Estimates for ideal, clean interfaces

estimated r2SCAN+rVV10 run on Pb(100) (Fm-3m) on a Nb₅Se₄(110) (I4/m) substrate finished: W_sep = 0.85 J/m^2
estimated r2SCAN+rVV10 run on Cu₃Au(100) (Pm-3m) on a Co₂MnAl(100) (Fm-3m) substrate finished: W_sep = 3.54 J/m^2